A fitted model's guesses for known or invented materials:

ML-r2SCAN with HSE06 band edges predicts that NiSb<sub>2</sub>/BeTe(001) (remark: this method failed a lab check) has a Schottky barrier to the conduction band of 1.96 eV. ML-r2SCAN with HSE06 band edges gives GdB<sub>2</sub>/c-BN(001) (remark: this method failed a lab check; 4f levels left out) a Schottky barrier to the conduction band of 3.00 eV. ML-r2SCAN with HSE06 band edges gives SrSi/BeTe(110) (remark: this method failed a lab check) a Schottky barrier to the conduction band of 1.28 eV. ML-r2SCAN with HSE06 band edges gives La<sub>3</sub>Sn<sub>7</sub>/Cd<sub>2</sub>SeTe(110) (remark: this method failed a lab check) a Schottky barrier to the conduction band of -0.26 eV. ML-r2SCAN with HSE06 band edges predicts that PtGe/Ge(001) (remark: this method failed a lab check) has a Schottky barrier to the conduction band of 0.71 eV. ML-r2SCAN with HSE06 band edges predicts that PdZn/AlN(000-1) (remark: this method failed a lab check) has a Schottky barrier to the conduction band of 3.49 eV. ML-r2SCAN with HSE06 band edges gives Pd2Ge on N-terminated diamond(111) (remark: this method failed a lab check) a Schottky barrier to the conduction band of 0.68 eV. ML-r2SCAN with HSE06 band edges gives Nb3Os on AlGaN2(0001) (remark: this method failed a lab check) a Schottky barrier to the conduction band of 1.23 eV.